Values estimated by a neural network for possibly hypothetical materials.

MoOCl₄ (molybdenum oxytetrachloride) (space group I4) | ML-r2SCAN+rVV10 | hole mass 5.5 m_e
Zr3Ni3Sb4 (space group I-43d) | ML-DFT-r2SCAN | hole mass 1.95 m_e
ordered MgW₀.₅Mo₀.₅N₂ (space group P6̄m2) | ML-DFT-r2SCAN | hole mass 0.52 m_e
MgBaK₄Si₂Sb₂O₁₃ (space group Cm) | ML-DFT-r2SCAN | hole mass 7.7 m_e